Calculated results with some random noise added

## ZrO2, N_O-V_O pair in charge state +1, monoclinic
approximate HSE06 results
migration barrier (within the (1 0 0) plane): 1.76 eV

## SiC in P63mc, Ti in interstitial configuration [+2], 4H, unpaired electrons: 2
approximate r2SCAN results
kinetic barrier to long-range diffusion (within the (0 0 1) plane): 2.88 eV

## orthorhombic YF3, Cu in interstitial configuration carrying total charge +2, unpaired electrons: 1
approximate r2SCAN results
migration energy (along [0 1 0]): 1.75 eV

## SnO in P4/nmm, 0 state of diffusing S interstitials, tetragonal
approximate HSE06 results
migration energy (within the (0 0 1) plane): 0.87 eV